Estimates for ideal, clean interfaces

rhombohedral CaCO₃(21-34) on a C54 RuAl₂(001) substrate / surrogate r2SCAN+rVV10 / work of interfacial separation 0.71 J/m²
tetragonal Sn(110) on a cubic ZrN(100) substrate / surrogate r2SCAN+rVV10 / work of interfacial separation 1.42 J/m²
rhombohedral AlF₃(11-20) on an orthorhombic Sr₂Nb₂O₇(010) substrate / surrogate r2SCAN+rVV10 / work of interfacial separation 0.77 J/m²
CuPd(110)/ZnWO₄(010) / surrogate r2SCAN+rVV10 (remark: this method failed a lab check: a work of adhesion's change between two substrates) / work of separation (WoS) 0.92 J/m²
hexagonal ZnS(10-10) [4H polytype] on a rhombohedral TlBiS₂(01-12) substrate / surrogate r2SCAN+rVV10 / work of interfacial separation 0.61 J/m²
tetragonal BaTiO₃(110) on a trirutile-type Bi₂MgO₆(110) substrate / surrogate r2SCAN+rVV10 / work of interfacial separation 1.71 J/m²
hexagonal PtSn(10-11) on a cubic CaSe(100) substrate / surrogate r2SCAN+rVV10 (remark: this method failed a lab check: work of separation) / work of interfacial separation 1.2 J/m²
B1 ThSe(100) on a tetragonal Pb₂ZrTiO₆(110) [perovskite (100)] substrate / surrogate r2SCAN+rVV10 (remark: this method failed a lab check: work of separation) / work of interfacial separation 2.32 J/m²
cubic LaSn₃(110) on a cubic Ge(110) substrate / surrogate r2SCAN+rVV10 (remark: this method failed a lab check: work of separation) / work of interfacial separation 1.58 J/m²
P63/mmc WSe2(0001) on R-3m BaTiF6(11-20) / surrogate r2SCAN+rVV10 / work of interfacial separation 0.23 J/m²
cubic Co₂MnGa(110) on a bct In(001) substrate / surrogate r2SCAN+rVV10 / work of interfacial separation 2.12 J/m²
orthorhombic ScSi(010) on an antifluorite K₂S(110) substrate / surrogate r2SCAN+rVV10 (remark: this method failed a lab check: work of separation) / work of interfacial separation 0.63 J/m²
CrSi2-type NbGe₂(10-10) on a cubic ScPt(110) substrate / surrogate r2SCAN+rVV10 / work of interfacial separation 2.52 J/m²
tetragonal FePd(001) on an orthorhombic In₄Te₃(010) substrate / surrogate r2SCAN+rVV10 (remark: this method failed a lab check: work of separation) / work of interfacial separation 1.18 J/m²
cubic TbHg(110) on a tetragonal SrO₂(001) substrate / surrogate r2SCAN+rVV10 (remark: this method failed a lab check: work of separation) / work of interfacial separation 4.19 J/m²
rhombohedral RbDyO₂(10-11) on a cubic NaBr(100) substrate / surrogate r2SCAN+rVV10 / work of interfacial separation 0.26 J/m²
rhombohedral HgIn(01-12) on a trigonal GaPO₄(10-10) substrate / surrogate r2SCAN+rVV10 (remark: this method failed a lab check: work of separation) / work of interfacial separation 0.74 J/m²
orthorhombic RuAs₂(001) on a hexagonal SrAs(10-10) substrate / surrogate r2SCAN+rVV10 / work of interfacial separation 1.71 J/m²
Hf(0001)/Ti-terminated Ti₅Si₃(10−11) / surrogate r2SCAN+rVV10 (remark: this method has passed no lab check, and failed one on pairs that react) / work of separation (WoS) 3.73 J/m²
P63/mcm Hf5Al3N(10-10) on Fm-3m Co(110) / surrogate r2SCAN+rVV10 / work of interfacial separation 4.15 J/m²
GdFeO3-type SrRuO₃(010) on a cubic SrPd₂(100) substrate / surrogate r2SCAN+rVV10 / work of interfacial separation 2.68 J/m²
Ce(111)/Li₂CO₃(001) / surrogate r2SCAN+rVV10 (remark: this method failed a lab check: a work of adhesion's change between two substrates) / work of separation (WoS) 0.54 J/m²
α-Co₂Si(100) on a hexagonal WB₂(0001) substrate / surrogate r2SCAN+rVV10 / work of interfacial separation 5.57 J/m²
Sn(100)/NbN(110) / surrogate r2SCAN+rVV10 (remark: this method has passed no lab check, and failed one on pairs that react) / work of separation (WoS) 2.25 J/m²
tetragonal NbPd₃(112) on an orthorhombic Na₂PtO₂(011) substrate / surrogate r2SCAN+rVV10 (remark: this method failed a lab check: work of separation) / work of interfacial separation 0.96 J/m²
cubic SrCl₂(110) on a rhombohedral KPrTe₂(10-14) substrate / surrogate r2SCAN+rVV10 / work of interfacial separation 0.48 J/m²
tetragonal NbAs(001) on a cubic PtAl(111) substrate / surrogate r2SCAN+rVV10 / work of interfacial separation 4.19 J/m²
hexagonal Ti₂AlC(0001) on a cubic YPd₃(100) substrate / surrogate r2SCAN+rVV10 / work of interfacial separation 4.64 J/m²
monoclinic Cu₆Sn₅(100) on a γ-Ni(100) substrate / surrogate r2SCAN+rVV10 / work of interfacial separation 3.26 J/m²
monoclinic TaTe₂(20-1) on a tetragonal ZrS(001) substrate / surrogate r2SCAN+rVV10 / work of interfacial separation 0.52 J/m²
Hf(0001) on TiO2(001) (anatase structure) / surrogate r2SCAN+rVV10 (remark: this method failed a lab check: a work of adhesion's change between two substrates) / work of separation (WoS) 2.75 J/m²
orthorhombic FeSe₂(010) on an orthorhombic Ag₂GeO₃(010) substrate / surrogate r2SCAN+rVV10 / work of interfacial separation 1.33 J/m²